# Approximate values from a learned model for real and hypothetical materials

ML-r2SCAN+D3 predicts that a-S-Y-Ga (34 at.% Y and 7 at.% Ga, balance S) (remark: a learned potential made the glass) has an estimated gap without tail states of 2.89 eV.

ML-r2SCAN+D3 predicts that a-Te-Ga-As (10 at.% Ga and 8 at.% As, balance Te) (remark: a learned potential made the glass) has an estimated gap without tail states of 0.88 eV.

ML-r²SCAN predicts that a-Ti24.8Si12.2O40.9N22 (remark: a learned potential made the glass) has an estimated energy gap including band tails of 1.94 eV.

ML-r²SCAN predicts that a-Si-Sc-O (cation ratio Si:Sc = 77:23) (remark: a learned potential made the glass) has an estimated energy gap including band tails of 4.41 eV.